Estimates, from a fitted model

Columns: ML-estimated enthalpy of formation ΔH_f [eV per atom]; ML-estimated bulk modulus [GPa]; ML-estimated elastic modulus [GPa]; ML-estimated room-temperature thermal conductivity [W/(m K)]
Zn3Pb2Se2: -0.38 47.1 48.4 5.7
IN3: 0.76 9.6 16.0 2.76
ScH4S2O8N: -1.60 34.3 43.8 1.80
Pr3GeO3: -2.90 96 111 2.52
Hf6Zn5: -0.27 113 150 18.7
Co2FeNi: -0.08 185 197 134
Mg4CoO5: -2.73 162 270 10.7
Mn3Al12GaCo4: -0.38 131 205 8.6
TbYbC2.931: -0.43 120 147 8.3
Li2SeO3: -1.77 40.1 63 2.01
Cl14Li6SrZn3: -1.97 29.1 34.8 0.80
Ba3Nd2Co4O12: -2.44 120 162 2.24
InClSe: -0.96 23.7 31.6 1.85
Ba3ReNCl10: -1.92 25.4 26.2 0.64
SnP4: -0.09 40.0 69 6.2
Na6In2FePdS8: -1.04 35.4 40.8 1.21
Ca3N: -0.68 33.2 30.8 59
Y3Sb5O12: -2.43 61 86 2.56
NPt: 0.35 228 202 76
PtGa3: -0.47 116 123 15.0
HfCu: -0.19 123 134 29.3
Cs6NiO4: -1.27 24.9 22.8 0.72
BiS0.72Se0.28I: -0.39 23.7 30.7 0.62
RbAgF2: -1.97 40.0 30.9 1.08